Estimates, from a fitted model

Columns: ML-estimated enthalpy of formation ΔH_f [eV/atom]; ML-estimated Debye temperature [K]; ML-estimated volume per atom [Å³]; ML-estimated bulk modulus K [GPa]
Sr4GeN4 -0.84 329 18.53 76
LiAlF4 (lithium aluminum tetrafluoride) -3.72 602 10.34 77
NaLuF4 (sodium lutetium tetrafluoride) -3.97 344 12.54 77
Ag2SnPdSe4 -0.28 163 25.0 43.4
InSiMo -0.20 398 16.83 137
Pr3Ga5O12 -2.86 500 12.51 162
GaAl -0.04 324 17.89 67
Li2Cr2Sb2Se3S4 -0.76 254 20.8 43.1
Tl(LiTe)2 -0.74 145 26.9 21.6
Ni5Te -0.11 307 12.67 155
BiSeBr0.89F0.11 -0.58 135 28.5 26.7
BiCo 0.10 244 18.64 107
KLaSnO4 -2.68 419 15.32 105
Cs2TeH2O5 -1.49 191 17.37 25.2
MgSb2Ga -0.28 245 29.4 48.3
IrCu 0.07 340 13.05 234